# Estimates from a network trained on simulations (not simulated directly)

When the (001) face of orthorhombic Ir3TbGe (space group #42) is calculated with ML-r²SCAN, the work function is 4.04 eV.
When NbC(100) grown on Cu(111) is calculated with ML-r²SCAN+rVV10 (remark: this method failed a lab check), the ideal work of separation is 2.29 J m⁻².
We ran ML-r²SCAN+rVV10 on monolayer GaTe on Ta(110) and found that its unrelaxed W_sep is 1.58 J m⁻².
We ran ML-r²SCAN with HSE06 band edges on Tb on Sr's site in Sr3W2O9 (space group C2/c) (remark: further charges may be stable; 4f levels left out) and found that its transition level ε(+1/0) measured from the VBM is 3.73 eV.
When orthorhombic Mg3Li4Na2H12O12 (space group #33) is calculated with ML-r²SCAN, the compression modulus is 45.7 GPa.
We ran ML-r²SCAN on the (103) face of tetragonal HfY2Sr15Si11 (space group #112) and found that its surface energy σ is 0.73 J m⁻².
When N on O's site in Hf3SiO8 (space group I-42m) is calculated with ML-r²SCAN with HSE06 band edges (remark: further charges may be stable), the transition level ε(0/−1) measured from the VBM is 1.91 eV.
We ran ML-r²SCAN on ZnBe2Se3 (space group Cc) (at 300 K) and found that its isotopically pure lattice thermal conductivity is 21.5 W/(m·K).
When monoclinic Ho4TeSeO10 (space group #14) is calculated with ML-r²SCAN, the compression modulus is 116 GPa.
We ran ML-r²SCAN+rVV10 on ScPt(110) grown on InSe(0001) (P6_3/mmc) (remark: this method failed a lab check) and found that its ideal work of separation is 0.90 J m⁻².
When CuAl2(110) grown on Au(111), fit 2 is calculated with ML-r²SCAN+rVV10 (remark: this method failed a lab check), the ideal work of separation is 2.69 J m⁻².
We ran ML-r²SCAN on Zn2SnSiN4 (space group P-1) and found that its high-frequency dielectric constant ε∞ (r2SCAN) is 5.69.